Estimates for ideal, clean interfaces

{"formula": "Fd-3m LiGa(100) on P42/mnm RuO2(110)", "xc": "ML-r²SCAN+rVV10", "work of separation [J/m^2]": 2.8}
{"formula": "CoSn2(100) deposited on PrHg(111)", "xc": "ML-r²SCAN+rVV10", "work of separation [J/m^2]": 2.3}